Estimates, from a fitted model

Columns: ML-estimated phonon thermal conductivity [W m⁻¹ K⁻¹]; ML-estimated melting point [K]
intermetallic EuMn<sub>2</sub>Bi<sub>2</sub>, 2.9 1185
GaGeSe<sub>3</sub>, 2.6 979
Bi0.06Pb0.94S (Fm-3m), 1.3 1293
ScIr4As2, 3.0 1771
Sr2Mg3Sb4, 2.4 1395
YbMg<sub>2</sub>S<sub>2</sub> (ytterbium magnesium sulfide), 5.2 1755
Ga<sub>2.5</sub>Ge<sub>0.5</sub>Fe, 2.3 1014
Eu0.1Ca0.9S (Fm-3m), 6.4 2268
Ba<sub>3</sub>GeS, 0.68 1452
K2Hg(SiSe3)2, 0.50 889
Ca<sub>0.564</sub>Fe<sub>4</sub>Sb<sub>12.08</sub>Sr<sub>0.376</sub>, 1.5 1118
NaSe<sub>3</sub>P, 0.69 690
RbSSb, 0.8 840
Gd6Bi2Rh, 2.0 1475
ErTl<sub>4</sub>GeBi<sub>3</sub>Te<sub>9</sub>, 0.39 936
Ni<sub>2</sub>Ge<sub>3</sub>O<sub>3</sub>, 5.5 1128
intermetallic CaSn<sub>4</sub>Rh, 1.7 1100
VFe<sub>0.95</sub>Sb<sub>0.41</sub>Pt<sub>0.59</sub>, 4.9 1537
Ta<sub>0.81</sub>CoSb<sub>0.7</sub>Ge<sub>0.3</sub> (F-43m, no. 216), 2.9 1641
ReTeSe, 10 1631
Bi2.14Cu0.072NdNi0.648 (P4/nmm), 1.3 1296
Fe5PB1.98Al0.02, 11 1694
Al0.02In0.98Sb, 7.1 806
As6PdRu, 4.4 1140
Eu<sub>0.8</sub>Ca<sub>0.2</sub>Cu<sub>1.82</sub>Sb<sub>2</sub> (europium calcium copper antimonide), 1.2 1235
Ni<sub>0.08</sub>P<sub>12</sub>Pr<sub>0.9</sub>Ru<sub>3.92</sub>, 7.6 1743
Nd2GeSe4, 0.9 1470
intermetallic NbAlFe<sub>2</sub>, 22 1947
TaCuSeO, 2.7 1558
Ca2.15As7Ni11.85, 2.9 1412
CuIn<sub>0.38</sub>Al<sub>0.62</sub>Te<sub>2</sub> (copper indium aluminum telluride), 4.1 1144
LaZn<sub>3</sub>Fe<sub>3</sub>P<sub>6</sub> (lanthanum zinc iron phosphide), 5.3 1423